Estimates for ideal, clean interfaces

According to ML-estimated r²SCAN+rVV10, I41/amd Mo2N(100) on Fm-3m Yb(110) has an ideal work of separation (W_sep) of 2.04 J m⁻². At the ML-estimated r²SCAN+rVV10 level, a Chevrel-phase Mo3Te4 (10-11)/HfO2 (001) (Pbca) stack (remark: this method failed a lab check: work of separation) shows an ideal work of separation (W_sep) of 0.74 J m⁻². According to ML-estimated r²SCAN+rVV10, a ZrSi2-type HfGe2 (010)/hexagonal Dy (10-10) stack has an ideal work of separation (W_sep) of 3 J m⁻². At the ML-estimated r²SCAN+rVV10 level, Fm-3m LaH2(110) on Pnma LaFeO3(100) (remark: this method failed a lab check: work of separation) shows an ideal work of separation (W_sep) of 1.52 J m⁻². At the ML-estimated r²SCAN+rVV10 level, V-ended V3Si (111) with a Hf (0001) overlayer (remark: this method has passed no lab check, and failed one on pairs that react) shows a separation work of 4.14 J m⁻². According to ML-estimated r²SCAN+rVV10, P21212 Pd7Se4(100) on Pnna GeAsSe(001) (remark: this method failed a lab check: work of separation) has an ideal work of separation (W_sep) of 0.97 J m⁻². According to ML-estimated r²SCAN+rVV10, a ZrSi2-type HfGe2 (010)/cubic Si (100) stack (remark: this method failed a lab check: work of separation) has an ideal work of separation (W_sep) of 3.05 J m⁻². According to ML-estimated r²SCAN+rVV10, a cubic TiC (100)/tetragonal AgGaS2 (110) stack (remark: this method failed a lab check: work of separation) has an ideal work of separation (W_sep) of 0.68 J m⁻².